Estimates, from a fitted model

For each compound: ML-estimated bulk modulus [GPa]; ML-estimated melting point [K]; ML-estimated total thermal conductivity [W/m·K]; ML-estimated average volume per atom [Å³]
BeGeF6, 21 756 5.9 11.59
TbSm2FeO6, 160 2163 2.82 12.99
Ce3Cu2Si8, 100 1566 8.7 18.48
CrOH, 80 1080 7.2 8.43
Fd-3m Ti4Cr2O, 180 1808 4.39 13.60
Cr5Ir3, 260 2020 13.2 13.00
NaSnSe2, 37 949 1.53 25.2
Si(MoO4)2, 39 1019 4.51 13.44
Mn2In0.7Ga0.3PCo4, 190 1536 21.0 11.95
Al2Ni3Ge3O12, 190 1899 5.3 9.78
Ho2Sn4N6C, 79 1323 3.00 16.22
Mg0.96Mn0.04H2O2, 41 995 12.9 8.18
NdFeAsO0.9F0.1, 100 1775 3.18 16.96
Cd2SeO, 72 1393 3.69 20.8
RbPS3, 12 733 1.23 27.3
TiSb2Pd, 100 1308 12.1 20.1
Na0.4Li1.6Si2O5, 63 1239 2.48 11.49
MnAsTe3, 30 848 1.62 27.9
LaO3, 110 1647 2.49 13.53
HfN0.9P0.1, 260 3274 31.4 11.99
Co3B2F13, 25 741 2.50 12.43
NiYV, 90 1274 3.86 17.85
CsCaNa3Mg3F12, 60 1161 1.94 13.21
TiHg9As8O31, 78 998 1.61 14.07